Estimates for ideal, clean interfaces

1. ZrPtGe(001)/Na(110): ML-r2SCAN+rVV10 work of separation 1.5 J/m²
2. Ag(111)/RuP$_{2}$(010): ML-r2SCAN+rVV10 (remark: this method failed a lab check: work of separation) work of separation 1.9 J/m²
3. Rh$_{2}$P(100)/MgPd(100): ML-r2SCAN+rVV10 work of separation 3.3 J/m²
4. Cmcm YSi(010) on P63/mmc Hf2S(0001): ML-r2SCAN+rVV10 work of separation 2.4 J/m²
5. SiO$_{2}$(110) [I$\bar{4}$2d]/BaWO$_{4}$(101): ML-r2SCAN+rVV10 work of separation 1.4 J/m²
6. WC(10$\bar{1}$1)/Cu(110): ML-r2SCAN+rVV10 work of separation 3.4 J/m²
7. K(110)/Hf(10$\bar{1}$0): ML-r2SCAN+rVV10 work of separation 0.9 J/m²
8. HfN(100)/Y$_{6}$WO$_{12}$(10$\bar{1}$1): ML-r2SCAN+rVV10 (remark: this method failed a lab check: work of separation) work of separation 1.9 J/m²
9. Ir(110)/Lu(0001): ML-r2SCAN+rVV10 work of separation 5.6 J/m²
10. Cmcm HfGe2(021) on Fm-3m Pd(111): ML-r2SCAN+rVV10 work of separation 3.5 J/m²
11. Ir(001) on Mg-ended KMgF3(001) (cubic perovskite structure): ML-r2SCAN+rVV10 (remark: this method failed a lab check: a work of adhesion's change between two substrates) work of separation 0.6 J/m²
12. Ir$_{3}$Si(001)/zinc-blende BN(100): ML-r2SCAN+rVV10 (remark: this method failed a lab check: work of separation) work of separation 4.1 J/m²